Throughout this document, values are a machine-learned model's estimates of what the named functional would produce, not calculations or measurements. Some random noise has been added.

For the work of separation (relaxed, with the impurity staying on whichever surface gives the lower energy) of Ir(111) on antifluorite-type Na2O(111) with 0.44 ML of F where the two meet (remark: this method failed a lab check: a work of adhesion's change between two substrates), ML-estimated r2SCAN+rVV10 yields about 0.9 J/m².
If you need the interfacial work of separation for an overlayer of Au(111) on WB(112) (α-MoB structure) with B impurities at 6.1e14 cm⁻² at the buried interface (remark: this method has passed no lab check, and failed one on pairs that react), ML-estimated r2SCAN+rVV10 gives 2.7 J/m².
The ML-estimated r2SCAN+rVV10 data give the work of separation (relaxed separated slabs minus the joined interface, per unit area, with the impurity on its preferred side) for Ag(111) bonded to Ti-ended Ti2SC(0001) (211 MAX structure) with N at 0.33 monolayer coverage in between (remark: this method has passed no lab check, and failed one on pairs that react) as 1.9 J/m².
For a system consisting of Os(0001) on wurtzite-type BeO(11-20) with 0.83 ML of O trapped beneath the film (remark: not checked against measurements), the ML-estimated r2SCAN relaxed work of adhesion is 0.0 J/m².
For Ag(001) bonded to W2C(111) (ζ-Fe2N structure) with an amount of N equivalent to 1/4 ML in between (remark: this method has passed no lab check, and failed one on pairs that react), the relaxed work of separation (impurity left on the energetically preferred surface) expected from ML-estimated r2SCAN+rVV10 is 1.51 J/m2.
Using ML-estimated r2SCAN+rVV10, we find that the relaxed separation work (lower of the values for leaving the impurity on the film or on the substrate) for an interface holding a sheet density of 8.4e14 S atoms per cm² between Ca(001) and WC-ended ζ-Fe2N-type W2C(110) (remark: this method has passed no lab check, and failed one on pairs that react) is about 1.6 J/m2.
Using ML-estimated r2SCAN+rVV10, we find that the relaxed separation energy per unit area for the Mg(0001)/rock salt-type NbC(001) junction incorporating 3.6 atoms/nm² of H (remark: this method has passed no lab check, and failed one on pairs that react) is 1.7 J/m².
